Learned estimates of DFT results for real and hypothetical materials:

With ML-r2SCAN+rVV10, we obtain for C13H13VF (Pm) a hole mass of 20.2 m_e.
With ML-HSE06 with spin-orbit coupling where it matters, averaged at 300 K, over all directions, we obtain for Ca$_3$Hg$_2$Se$_5$ (I$\bar{4}$m2) a mean hole mass in HSE06 of 1.08 mₑ.
With ML-DFT-r2SCAN, we obtain for K$_2$SnO$_2$ (P2$_1$2$_1$2$_1$) a hole mass of 2.05 m_e.
With ML-r2SCAN+rVV10, averaged at 300 K, we obtain for CsRbSn$_2$P$_2$ (Imm2) a mean hole mass of 0.59 mₑ.
Calculations on Cr$_2$Ge$_3$O$_{12}$ (Pna2$_1$) with ML-r2SCAN+rVV10 yield a hole mass of 9.2 m_e.
With ML-r2SCAN+rVV10, we obtain for SrAgAsS4 (I-4) a hole mass of 1.46 m_e.
Calculations on Mo3Se2S4 (P-6m2) with ML-r2SCAN+rVV10 yield a hole mass of 1.00 m_e.
Calculations on RbFe(CO$_3$)$_2$ (R$\bar{3}$) with ML-r2SCAN+U yield a hole mass of 4.7 m_e.